Properties predicted by machine learning for real and hypothetical materials (not first-principles results)

In0.25Ga0.75N/In0.0625Al0.9375N on Al0.1875Ga0.8125N(10−10); ML-HSE06 + SOC (remark: this method failed a lab check); valence band offset ΔEv (positive if lower in In0.0625Al0.9375N): 0.89 eV
Co(0001) on LaInO3(100) (orthorhombic perovskite structure); ML-r2SCAN+rVV10 with HSE06 band edges; electron injection barrier: 1.37 eV
Sb2P16Os4Pt (space group P1, triclinic); ML-r2SCAN+rVV10 (remark: without LO-TO splitting); highest phonon wavenumber at q = 0 (without LO–TO splitting): 506 cm^-1
KLiS (space group P4/nmm, tetragonal), at a temperature of 300 K; ML-r2SCAN; lattice thermal conductivity without isotope scattering: 3.6 W/m-K
bilayer CuCN2H3; ML-r2SCAN+rVV10 (remark: this method failed a lab check); work of adhesion: 0.352 J m-2
LiIn2GaF6 (space group Imm2, orthorhombic); ML-r2SCAN; static εr: 23.9
CuMo3 (space group I-43m), (110) surface; ML-r2SCAN; surface energy per unit area: 2.73 J m-2
Al0.375Ga0.625Sb/Cd0.125Mg0.875S0.25Te0.75 heterostructure, strained to GaSb (001); ML-HSE06 + SOC (remark: this method failed a lab check); conduction band offset ΔEc (positive if lower in Al0.375Ga0.625Sb): 0.09 eV